Values estimated by a neural network for real and hypothetical materials (not simulated directly)

compound  symmetry  functional  remark  result
Rb$_2$U$_2$Cr$_2$O$_{13}$  I$\bar{4}$2m  ML-r2SCAN shifted to the HSE06 gap  -  optical constant n at 589 nm 2.00
CaAc2Te4  Fd-3m  ML-r2SCAN+SOC  -  coefficient α of the SOC-induced valence-band spin splitting 0.0000 eV Å
SrTiTaIr$_2$  I$\bar{4}$m2  ML-r²SCAN  -  average interband ε₂ between 800 and 2500 nm 26.4
Ba$_2$MoN$_3$  P$\bar{1}$  ML-r²SCAN  -  average volume per atom 19.6 Å3/atom
La$_8$Fe$_4$Ti$_4$P$_3$N$_{12}$Sn  P4mm  ML-r²SCAN  -  average volume per atom 15.6 Å3/atom
Ca$_4$As$_2$O$_9$  P$\bar{3}$c1  ML-r²SCAN  -  cohesion energy 5.12 eV per atom
Ti$_2$TcAl  Fm$\bar{3}$m  ML-r²SCAN  -  R(633 nm) 54.7 %
Cr(110)/B-ended MgB$_2$(0001)  -  ML-r2SCAN+rVV10  this method failed a lab check  equilibrium wetting angle θ$_{eq}$ 38 degrees